# Approximate values from a learned model for known or invented materials

La3BiO6 (P21/c)
functional: ML-r²SCAN
hole effective mass m_p*: 1.79 m_0

K2ZnSn2Se6 (P4/ncc)
functional: ML-r²SCAN+rVV10
hole effective mass m_p*: 1.42 m_0

Mg4Cu6B6Se5S11 (C2)
functional: ML-r²SCAN
hole effective mass m_p*: 1.63 m_0

HgIrF6 (P-1)
functional: ML-r²SCAN
hole effective mass m_p*: 6.9 m_0